C28H36O2Se4Zr2 (space group P-1, no. 2) by ML-r²SCAN+rVV10 -> estimated band gap 2.6 eV
Ba3Sr3TeS5 (space group P212121, no. 19) by ML-HSE06 -> electronic permittivity 4.6
InAs (space group F-43m), Na on In's site, in the growth that favours it most by ML-r²SCAN+rVV10 with HSE06 band edges (remark: further charges may be stable) -> formation energy with Fermi level in mid gap 2.2 eV
La5ZnGe3 (space group P63/mcm, no. 193) by ML-r²SCAN -> shear modulus 27 GPa
a-SiO2–MgO–GeO2 (74 mol% SiO2, 15 mol% MgO, 11 mol% GeO2) by ML-r²SCAN (remark: a learned potential made the glass) -> static dielectric constant 4.8
MnMgSiO4 (space group Pnma, no. 62) by ML-r²SCAN+U -> hole mass 9 m_e
KInTiSe3 (space group P21/m, no. 11) by ML-HSE06 -> estimated band gap 0.8 eV
amorphous As70Ga15Sn9Zn6 oxide by ML-r²SCAN (remark: a learned potential made the glass) -> static dielectric constant 9
Sn12RhIr6 (space group R-3) by ML-r²SCAN -> estimated band gap 0.0 eV
Rb2TeO4 (space group Pnma, no. 62) by ML-r²SCAN -> electronic permittivity 2.5
tetragonal tin monoxide (001)/monoclinic alumina (100) by ML-r²SCAN+rVV10 with HSE06 band edges -> valence offset (film less substrate) 3.3 eV
I4/mmm Rb2HgO2(001) on Fm-3m ZrO2(110) by ML-r²SCAN+rVV10 with HSE06 band edges -> valence offset (film less substrate) 0.1 eV
tetragonal tin (110) on a tetragonal CdZnTe2 (112) [zincblende (110)] substrate by ML-r²SCAN+rVV10 (remark: this method failed a lab check) -> work of separation 0.6 J/m²
InSI (space group Pnma, no. 62) by ML-r²SCAN+rVV10 -> estimated band gap 1.9 eV
Sm(SO4)(OH) (space group P21/c, no. 14) by ML-r²SCAN -> hole mass 6 m_e
Ca4SiO2 (space group Amm2) by ML-r²SCAN -> estimated band gap 0.2 eV
La2Pd2Co (space group P4/mbm, no. 127) by ML-r²SCAN -> shear modulus 22 GPa
Ga(010) on BaWO4(101) (scheelite structure) by ML-r²SCAN+rVV10 (remark: this method failed a lab check) -> work of separation 0.4 J/m²
Nb6Cu7(01-12) surface (space group R-3m, no. 166) by ML-r²SCAN+rVV10 -> work function 4.3 eV
C20H8Br2O2 (space group P21/c, no. 14) by ML-r²SCAN+rVV10 -> energy of formation 0.0 eV per atom
AgCuIn2Sn2S8 (space group Imm2) by ML-r²SCAN -> bulk modulus 73 GPa
Y3Cu2Al4 (space group C2/m, no. 12) by ML-r²SCAN -> resistivity at 300 K 39 μΩ cm
BiAsO4 (space group P21/m, no. 11), missing O atom by ML-HSE06 (remark: further charges may be stable) -> transition level above valence band (+1/0) 1.4 eV
a-Ga49Se51 (at.%) by ML-HSE06 (remark: a learned potential made the glass) -> estimated gap without tail states 2.5 eV